Rough figures, taken from calculations and perturbed at random

{"formula": "C", "sg": "Fd-3m", "case": "As on C's site next to O on C's site", "xc": "approximate HSE06", "thermodynamic charge transition level (+2/+1) from the valence band [eV]": 0.47}
{"formula": "HfZrO4", "sg": "Pc", "case": "Al_Hf-F_O complex, an ordered alloy", "xc": "approximate HSE06", "location of ε(-1/-2) above the valence band edge [eV]": 5.4}
{"formula": "monoclinic HfO2", "case": "nearest-neighbor pair of a missing O atom and N at an O site", "xc": "approximate HSE06", "remark": "the host may rearrange around N_O–v_O(+7); N_O–v_O(+7) may not be converged; N_O–v_O(+6) may not be converged", "transition level above valence band (+7/+6) [eV]": 0.65}
{"formula": "hexagonal La2O3", "sg": "P-3m1", "case": "complex of a vacant La site and a H atom at an interstitial site", "xc": "approximate HSE06", "-2/-4 thermodynamic level (from VBM) [eV]": 4.26}
{"formula": "wurtzite AlN", "case": "vacancy left by a missing Al atom in the first coordination shell of substitutional Ge on the Al site", "xc": "approximate HSE06", "transition level above valence band (+2/+1) [eV]": 0.71}
{"formula": "2H-MoS2", "case": "complex of carbon in place of one sulfur atom and carbon on the sulfur site", "xc": "approximate HSE06", "transition level above valence band (0/-1) [eV]": -0.08}
{"formula": "alpha-Al2O3", "sg": "R-3c", "case": "Ti on the Al site beside C replacing an O atom", "xc": "approximate HSE06", "transition level for -1/-2 relative to the VBM [eV]": 6.24}
{"formula": "bixbyite Sc2O3", "case": "Zr at a Sc site paired with interstitial H", "xc": "approximate HSE06", "+2/0 level relative to the VBM [eV]": 2.99}
{"formula": "orthorhombic Si2N2O", "case": "nearest-neighbor pair of O at a N site and N at an O site", "xc": "approximate HSE06", "ε(+1/0) − E_V [eV]": 1.49}
{"formula": "hafnon, HfSiO4", "case": "Si on Hf's site next to Ti on Hf's site", "xc": "approximate HSE06", "thermodynamic charge transition level (-1/-2) from the valence band [eV]": 5.73}
{"formula": "monoclinic Ga2O3", "case": "vacancy on the O site beside Hf in place of one Ga atom", "xc": "approximate HSE06", "remark": "Hf_Ga–v_O(+3) has rearranged away from the named sites", "+3/+1 charge-state transition energy above the VBM [eV]": 2.32}
{"formula": "silicon", "case": "substitutional Sb on the Si sublattice paired with a C_i interstitial", "xc": "approximate HSE06", "thermodynamic charge transition level (+1/0) from the valence band [eV]": 1}
{"formula": "4H-SiC", "case": "complex of Cl substituting for C and interstitial O", "xc": "approximate HSE06", "+3/+1 level, VBM-referenced [eV]": 0.68}
{"formula": "cubic Y2O3", "sg": "Ia-3", "case": "F on O's site next to a vacancy of O", "xc": "approximate HSE06", "(+1/0) level measured from the valence band maximum [eV]": 5.36}
{"formula": "fluorite CaF2", "case": "1NN complex of Na at a site normally held by Ca with an interstitial F atom", "xc": "approximate HSE06", "transition level above valence band (+1/0) [eV]": 1.19}
{"formula": "h-BN", "case": "C_B-O_N complex", "xc": "approximate HSE06", "0/-1 thermodynamic level (from VBM) [eV]": 5.28}